ML-r2SCAN+rVV10 predicts that CsZn4SbP2 in P-6c2, no. 188 has a conduction-band effective mass parallel to the ab plane of 0.179 m0.